At the ML-r2SCAN level, TiGa3 on GaN(10-10) shows an interface energy of 1.21 J/m².
At the ML-r2SCAN level, AlGaAs2(001) covered by VB2 shows an interface energy of 1.88 J/m².
At the ML-r2SCAN level, Au3Cu on CdTe(001) shows an interface energy of 0.63 J/m².
According to ML-r2SCAN, InAlP2(001) covered by NbPd3 has an interface energy of 0.35 J/m².
According to ML-r2SCAN, GaAs(100) covered by Na has an interface energy of -0.61 J/m².
According to ML-r2SCAN, c-BN(110) covered by Rh2Sn has an interface energy of 3.71 J/m².
According to ML-r2SCAN, PdAs2 on SiGe(001) has an interface energy of 0.77 J/m².
According to ML-r2SCAN, Ti2Pd3 on GaAs(110) has an interface energy of 0.45 J/m².
At the ML-r2SCAN level, CdSe(0001) covered by IrO2 shows an interface energy of 0.08 J/m².
According to ML-r2SCAN, TiPt3 on AlP(001) has an interface energy of 0.55 J/m².
According to ML-r2SCAN, NiAs on ZnS(110) has an interface energy of 1.14 J/m².
At the ML-r2SCAN level, Ga2AsP(001) covered by Zr shows an interface energy of -1.97 J/m².
At the ML-r2SCAN level, GaAs(110) covered by WGe2 shows an interface energy of 1.26 J/m².
According to ML-r2SCAN, AlGaSb2(001) covered by YAu has an interface energy of -0.12 J/m².
At the ML-r2SCAN level, GaSb(110) covered by ScNi2 shows an interface energy of 0.30 J/m².
At the ML-r2SCAN level, Si(100) covered by Nb3Se4 shows an interface energy of 1.08 J/m².